Approximate values from a learned model for known or invented materials (not first-principles results).

With ML-r2SCAN meta-GGA, we obtain for AgSc11O17 (Cmcm) an effective hole mass of 7 m_0.

With ML-r2SCAN meta-GGA, we obtain for Ca2(CO3)F2 (Pbcn) an effective hole mass of 9 m_0.

Calculations on MgTiAg2Te2S2 (P1) with ML-r2SCAN meta-GGA yield an effective hole mass of 0.7 m_0.

Calculations on Ta2Al13B13H22O8 (P2_1) with ML-r2SCAN+rVV10 yield an effective hole mass of 3.0 m_0.

Calculations on ordered Ba0.875Ca0.125TiO3 (I4mm) with ML-r2SCAN meta-GGA yield an effective hole mass of 1.6 m_0.

With ML-r2SCAN+rVV10, we obtain for Tl2Sc2ZrS6 (C2/m) an effective hole mass of 0.4 m_0.

With ML-r2SCAN+U, we obtain for MnMo2F12 (I4_1/a) an effective hole mass of 18 m_0.

With ML-r2SCAN+rVV10, we obtain for Cs5HBr4 (I4/mmm) an effective hole mass of 4 m_0.

With ML-r2SCAN+rVV10, we obtain for KGaSn4 (Pnma) an effective hole mass of 0.30 m_0.

Calculations on C6H14ClSrN10O7 (P-1) with ML-r2SCAN+rVV10 yield an effective hole mass of 20 m_0.

Calculations on CsV(C2O4)2·6H2O (C2/m) with ML-r2SCAN+U yield an effective hole mass of 15 m_0.

Calculations on Rb2MgI4 (I4/mmm) with ML-r2SCAN+rVV10 yield an effective hole mass of 1.7 m_0.

Calculations on AgGaTe2 (C2) with ML-r2SCAN meta-GGA yield an effective hole mass of 0.4 m_0.

With ML-r2SCAN+rVV10, we obtain for C5H9N2O8Y (C222_1) an effective hole mass of 6 m_0.

Calculations on TlGaF6 (R-3) with ML-r2SCAN meta-GGA yield an effective hole mass of 5 m_0.

Calculations on Pr6ReTcO16 (Cm) with ML-r2SCAN meta-GGA yield an effective hole mass of 7 m_0.